Machine-learning estimates for materials that may not exist (not first-principles results)

We ran ML-r2SCAN+rVV10 on Ca2AsI in R-3m and found that its 12 component of the elastic stiffness tensor in Voigt notation is 19 GPa.
We ran ML-r2SCAN meta-GGA on Be2Pt2Sr in No. 139 and found that its Poisson's ratio ν is 0.313.